Estimates for ideal, clean interfaces

compound & functional & remark & ideal work of separation (W_sep) [J m⁻²] \\
\hline
tungsten diboride (10-12) (P63/mmc) on trititanium aluminide (0001) (P63/mmc) & estimated r2SCAN+rVV10 & - & 5.08 \\
P6/mmm HfB2(10-11) on P63/mmc TaS2(0001) & estimated r2SCAN+rVV10 & - & 1.77 \\
Mo2GaC(0001) (P63/mmc) on trititanium aluminide (0001) (P63/mmc) & estimated r2SCAN+rVV10 & - & 4.94 \\
Pnma LaYO3(110) on R-3m B6P(0001) & estimated r2SCAN+rVV10 & - & 2.75 \\
barium magnesium niobate (11-20) (P-3m1) on indium phosphide (110) (F-43m) & estimated r2SCAN+rVV10 & - & 0.89 \\
tungsten(100) (Pm-3n) on silica(100) (I-42d) & estimated r2SCAN+rVV10 & this method failed a lab check: work of separation & 2.82 \\
NiMnSb(100) (F-43m) on molybdenum diboride (10-11) (R-3m) & estimated r2SCAN+rVV10 & - & 3.74 \\
ruthenium dioxide (110) (P42/mnm) on lutetium titanate (100) (Fd-3m) & estimated r2SCAN+rVV10 & this method failed a lab check: work of separation & 1.22 \\